Fm-3m Au(111) on Pnma P2O5(100) was studied in ML-r2SCAN+rVV10 (remark: this method failed a lab check), where its work per unit area to separate the interface into two free surfaces equals 0.22 J/m2.
Within ML-r2SCAN+rVV10, a tetragonal RuO$_{2}$ (101)/tetragonal CuInS$_{2}$ (103) junction (remark: this method failed a lab check) is found to have a work per unit area to separate the interface into two free surfaces of 1.10 J/m2.
P63/mmc LiO(11-20) on Pnnm OsSb2(110) was studied in ML-r2SCAN+rVV10 (remark: this method failed a lab check), where its work per unit area to separate the interface into two free surfaces equals 1.11 J/m2.
a hexagonal YSi$_{2}$ (10$\bar{1}$1)/trigonal HfS$_{2}$ (0001) junction was studied in ML-r2SCAN+rVV10 (remark: this method failed a lab check), where its work per unit area to separate the interface into two free surfaces equals 0.46 J/m2.
a cubic SrS (100)/monoclinic LaTaO$_{4}$ (100) junction, coincidence cell 2 was studied in ML-r2SCAN+rVV10 (remark: this method failed a lab check), where its work per unit area to separate the interface into two free surfaces equals 0.75 J/m2.
Within ML-r2SCAN+rVV10, Pnnm Bi2O2S(110) on P-3m1 Ag2BaS2(0001) (remark: this method failed a lab check) is found to have a work per unit area to separate the interface into two free surfaces of 0.68 J/m2.
Within ML-r2SCAN+rVV10, a rhombohedral GeTe (11$\bar{2}$0)/SiC (100) [F$\bar{4}$3m] junction, coincidence cell 2 (remark: this method failed a lab check) is found to have a work per unit area to separate the interface into two free surfaces of 3.12 J/m2.
Within ML-r2SCAN+rVV10, I4/mcm Mo5Ge3(101) on P4/mbm Mo3B2(100) (remark: this method failed a lab check) is found to have a work per unit area to separate the interface into two free surfaces of 5.04 J/m2.
Within ML-r2SCAN+rVV10, a hexagonal NbSi$_{2}$ (10$\bar{1}$0)/orthorhombic Cs$_{2}$P$_{3}$ (111) junction (remark: this method failed a lab check) is found to have a work per unit area to separate the interface into two free surfaces of 1.07 J/m2.
Within ML-r2SCAN+rVV10, Pm-3m CoAl(100) on Fm-3m Pd(100), fit 3 (remark: this method failed a lab check) is found to have a work per unit area to separate the interface into two free surfaces of 5.13 J/m2.
Within ML-r2SCAN+rVV10, a cubic Pt (111)/cubic Mg$_{2}$Ge (111) junction (remark: this method failed a lab check) is found to have a work per unit area to separate the interface into two free surfaces of 2.60 J/m2.
a cubic RuAl (110)/hexagonal TiB$_{2}$ (0001) junction was studied in ML-r2SCAN+rVV10 (remark: this method failed a lab check), where its work per unit area to separate the interface into two free surfaces equals 5.58 J/m2.
a hexagonal Hf$_{3}$Al$_{3}$C$_{5}$ (0001)/hexagonal AcCl$_{3}$ (10$\bar{1}$0) junction was studied in ML-r2SCAN+rVV10 (remark: this method failed a lab check), where its work per unit area to separate the interface into two free surfaces equals 0.64 J/m2.
Within ML-r2SCAN+rVV10, a tetragonal LaCuOSe (102)/tetragonal Ba$_{2}$CaWO$_{6}$ (001) junction (remark: this method failed a lab check) is found to have a work per unit area to separate the interface into two free surfaces of 1.31 J/m2.
P63/mmc Tc(10-11) on Pnma YAlO3(001) was studied in ML-r2SCAN+rVV10 (remark: this method failed a lab check), where its work per unit area to separate the interface into two free surfaces equals 2.05 J/m2.
Within ML-r2SCAN+rVV10, an orthorhombic Ca$_{3}$VN$_{3}$ (001)/orthorhombic SiB$_{3}$ (010) junction (remark: this method failed a lab check) is found to have a work per unit area to separate the interface into two free surfaces of 2.32 J/m2.
Within ML-r2SCAN+rVV10, a hexagonal Ta$_{2}$GaC (0001)/6H SiC (10$\bar{1}$0) junction (remark: this method failed a lab check) is found to have a work per unit area to separate the interface into two free surfaces of 5.09 J/m2.
Within ML-r2SCAN+rVV10, a hexagonal AuSn (10$\bar{1}$0)/cubic NdHg (111) junction (remark: this method failed a lab check) is found to have a work per unit area to separate the interface into two free surfaces of 2.24 J/m2.
Within ML-r2SCAN+rVV10, a tetragonal CrO$_{2}$ (101)/tetragonal GeO$_{2}$ (101) junction (remark: this method failed a lab check) is found to have a work per unit area to separate the interface into two free surfaces of 3.62 J/m2.
Within ML-r2SCAN+rVV10, a rhombohedral MgTiO$_{3}$ (01$\bar{1}$2)/cubic Rh (110) junction (remark: this method failed a lab check) is found to have a work per unit area to separate the interface into two free surfaces of 1.91 J/m2.
a hexagonal HfB$_{2}$ (10$\bar{1}$1)/tetragonal CdAs$_{2}$ (110) junction was studied in ML-r2SCAN+rVV10 (remark: this method failed a lab check), where its work per unit area to separate the interface into two free surfaces equals 1.65 J/m2.
Within ML-r2SCAN+rVV10, a cubic CaTe (100)/orthorhombic CaAg (010) junction (remark: this method failed a lab check) is found to have a work per unit area to separate the interface into two free surfaces of 0.81 J/m2.
Within ML-r2SCAN+rVV10, a TaN (10$\bar{1}$0) [P$\bar{6}$m2]/tetragonal CuInS$_{2}$ (110) junction (remark: this method failed a lab check) is found to have a work per unit area to separate the interface into two free surfaces of 0.59 J/m2.
P63/mmc Ti2GaN(10-10) on R-3m Ti5Al2C3(0001) was studied in ML-r2SCAN+rVV10 (remark: this method failed a lab check), where its work per unit area to separate the interface into two free surfaces equals 3.03 J/m2.
Within ML-r2SCAN+rVV10, Pm-3m NiAl(110) on P42/mnm IrO2(110) (remark: this method failed a lab check) is found to have a work per unit area to separate the interface into two free surfaces of 2.91 J/m2.
an orthorhombic Pt$_{2}$Ge$_{3}$ (100)/rhombohedral RbLaO$_{2}$ (0001) junction, coincidence cell 4 was studied in ML-r2SCAN+rVV10 (remark: this method failed a lab check), where its work per unit area to separate the interface into two free surfaces equals 0.44 J/m2.
a hexagonal BeO (11$\bar{2}$0)/monoclinic Ba$_{2}$TiO$_{4}$ (10$\bar{1}$) junction was studied in ML-r2SCAN+rVV10 (remark: this method failed a lab check), where its work per unit area to separate the interface into two free surfaces equals 1.15 J/m2.
Im-3m W(100) on Fm-3m SrS(100), fit 2 was studied in ML-r2SCAN+rVV10 (remark: this method failed a lab check), where its work per unit area to separate the interface into two free surfaces equals 1.25 J/m2.
a rhombohedral Bi (0001)/hexagonal Ru (10$\bar{1}$1) junction was studied in ML-r2SCAN+rVV10 (remark: this method failed a lab check), where its work per unit area to separate the interface into two free surfaces equals 2.30 J/m2.
an orthorhombic CaZrO$_{3}$ (100)/tetragonal BaTiO$_{3}$ (210) junction, coincidence cell 2 was studied in ML-r2SCAN+rVV10 (remark: this method failed a lab check), where its work per unit area to separate the interface into two free surfaces equals 2.30 J/m2.
Within ML-r2SCAN+rVV10, a tetragonal TaAs (103)/monoclinic HfZrO$_{4}$ (001) [ferroelectric hafnia (100)] junction (remark: this method failed a lab check) is found to have a work per unit area to separate the interface into two free surfaces of 0.98 J/m2.
Within ML-r2SCAN+rVV10, P-6m2 MoC(10-10) on F-43m ZnTe(110) (remark: this method failed a lab check) is found to have a work per unit area to separate the interface into two free surfaces of 1.04 J/m2.